At the ML-r2SCAN level, the interface between SrSi3 and a-Al2O3 (remark: a learned potential made the glass; this method failed a lab check) shows an effective work function (EWF) of 3.38 eV. According to ML-HSE06, a La-for-Zn substitution in monoclinic Zn(H2PO2)2·H2O in No. 14 (remark: further charges may be stable) has a (0/−) thermodynamic transition level above the valence band edge of 5.49 eV.